formula & space group & case & functional & remark & result \\
\hline
orthorhombic V$_{3}$Al$_{5}$Mn$_{2}$Hf$_{5}$ & Immm, no. 71 & - & ML-r²SCAN & - & heat of formation -0.33 eV atom⁻¹ \\
Bi$_{2}$Se$_{3}$ monolayer in contact with Sb (01$\bar{1}$2) & - & - & ML-r2SCAN+rVV10 with HSE06 band edges & this method failed a lab check & n-type barrier height -0.73 eV \\
monoclinic C$_{6}$H$_{8}$O$_{6}$ & P2$_{1}$, no. 4 & - & ML-r2SCAN+rVV10 & - & effective mass of electrons 5.7 m_e \\
film of P$\bar{4}$3m Cu$_{3}$TaS$_{4}$ (110) on P2/c ZnWO$_{4}$ (110), fit 4 & - & - & ML-r2SCAN+rVV10 & this method failed a lab check & work of separation per unit area 0.68 J/m2 \\
InSiS3 & R-3 & - & ML-r²SCAN & - & clamped-ion permittivity ε$_{∞}$ computed with the r2SCAN functional 6.27 \\
rhombohedral Ga$_{4}$CdAs$_{4}$S & R3m, no. 160 & Y substitutional on Cd (Y$_{\mathrm{Cd}}$) & ML-HSE06 & further charges may be stable & E(0/+1) - E$_{VBM}$ 1.25 eV \\
monolayer MoSSe (S side down) on CoSi2(110) & - & - & ML-r2SCAN+rVV10 & - & unrelaxed W$_{sep}$ 0.80 J/m2 \\
Al$_{3}$Cd/amorphous HfO$_{2}$ interface, interfacial oxygen 7 nm⁻² & - & - & ML-r²SCAN & a learned potential made the glass & rigid work of separation 3.64 J/m2 \\